| compound | space group | method | volumetric mass density [g/cc] |
|---|---|---|---|
| monoclinic Ti$_2$Pd$_3$Fe$_2$ | C2/m, monoclinic | ML-r2SCAN | 8.74 |
| monoclinic Ba$_3$Ca$_3$Fe$_4$Ge$_8$ | P2/c, monoclinic | ML-r2SCAN | 5.26 |
| triclinic Ru$_4$Ag$_7$Ir | P-1, triclinic | ML-r2SCAN | 11.9 |
| cubic Sc$_2$Cd$_8$Fe$_2$Se$_7$O$_7$ | Fd-3m, cubic | ML-r2SCAN+U | 6.15 |
| monoclinic MgCo$_5$Pt$_4$ | C2, monoclinic | ML-r2SCAN | 13.5 |
| orthorhombic SrNa$_2$TeS | Cmcm, orthorhombic | ML-r2SCAN | 3.41 |
| rhombohedral Y$_{10}$MnSb$_4$P$_8$ | R-3, rhombohedral | ML-r2SCAN | 4.93 |
| trigonal HfTi$_4$Ni$_8$Ga$_3$ | P-3m1, trigonal | ML-PBEsol | 8.41 |
| TlPbSbO6 | P312 | ML-r2SCAN | 8.61 |
| orthorhombic PdCu$_4$AgPt$_6$ | Pmmm, orthorhombic | ML-r2SCAN | 16.0 |
| tetragonal Sr$_2$Ag$_4$RhSb$_3$ | P-4m2, tetragonal | ML-r2SCAN+rVV10 | 7.49 |
| tetragonal Cu$_4$Zn | I4/m, tetragonal | ML-r2SCAN | 8.94 |
| triclinic Ca$_3$V$_2$Sb$_2$WClF | P-1, triclinic | ML-r2SCAN+rVV10 | 5.47 |
| K15Ac10Y2Sc3S30 | Pc | ML-r2SCAN+rVV10 | 4.03 |
| tetragonal Sc$_4$Ag$_5$Ni | P4/mmm, tetragonal | ML-r2SCAN | 6.99 |
| cubic TiCoNiSi | F-43m, cubic | ML-r2SCAN | 6.74 |